{"formula": "HoLu5O9", "sg": "P1", "xc": "ML-r2SCAN+rVV10 and HSE06", "longitudinal piezoelectric e constant maximised over direction [C m⁻²]": 0.11}